Estimates, from a fitted model

For each compound: ML-estimated band gap [electron-volts]; ML-estimated thermal conductivity λ [W m⁻¹ K⁻¹]; ML-estimated Young's modulus [GPa]
Dy2Lu3FeO9 = 2.5 2.8 200
VSi3AsS6O23 = 2.9 3.1 54
In10Pb5.64Mn0.36S21 = 1.6 0.9 66
SrSn0.5Al0.5O3 = 4.6 4.9 251
LaP0.81Sb0.19 [F-43m] = 0.37 2.3 95
Ca2Sb1.9Re0.1O7 [Imma] = 4.1 2.9 219
Sr3Bi2Se2Te4 = 0.60 0.60 52
FeIn(SeO3)3 = 2.8 2.3 63
Cd4As2Cl3 = 1.9 1.0 37.7
Hf2Cu9B6O22 = 2.6 2.9 121
Al0.47Fe1.53O3 = 2.3 9 236
SnCu2GeS4 = 1.8 1.3 71
CrPS = 0.69 8 138
Na5TaC2O9 = 4.5 1.4 67
Si0.99C0.01 = 1.1 57 156
AlGa2SiAgS7 = 3.4 0.8 61
Sr4I2NF3 = 3.6 1.0 59
Al0.08In0.92P = 1.6 15 86
Pb3W3O10 [#4] = 2.1 3.0 114
Cs2CeAs2O8 = 2.9 1.8 51
B4Ba2Sc2Se11 = 1.9 1.1 42.8
CsCdPbO3F = 2.4 1.4 57
YbNdS3 = 1.8 1.4 92
Ba2InSbO6 = 3.1 5.9 221